Estimates for ideal, clean interfaces

estimated r2SCAN+rVV10 predicts that W(110) [Im-3m]/tetragonal ScPO4(110) (remark: this method failed a lab check: work of separation) has an ideal work of separation of 1.3 J m-2.
estimated r2SCAN+rVV10 gives cubic Pt(111)/cubic Ag(100) an ideal work of separation of 3.08 J m-2.
estimated r2SCAN+rVV10 gives cubic VTc(110)/monoclinic CuAl(11-2) an ideal work of separation of 4.04 J m-2.
estimated r2SCAN+rVV10 predicts that In(101) on LaOBr(001) (matlockite structure) (remark: this method failed a lab check: a work of adhesion's change between two substrates) has an ideal work of separation of 0.25 J m-2.
estimated r2SCAN+rVV10 gives monoclinic NbSb2(10-1)/GaSe(0001) [P-6m2] (remark: this method failed a lab check: work of separation) an ideal work of separation of 0.26 J m-2.
estimated r2SCAN+rVV10 gives orthorhombic BaGeO3(001)/hexagonal InN(11-20) an ideal work of separation of 0.78 J m-2.
estimated r2SCAN+rVV10 gives Fm-3m PtSn2(111) on Cc Ga2Se3(010) (remark: this method failed a lab check: work of separation) an ideal work of separation of 0.64 J m-2.
estimated r2SCAN+rVV10 gives Pm-3m TbHg(111) on P63/mmc Ti2GaC(0001) an ideal work of separation of 3.1 J m-2.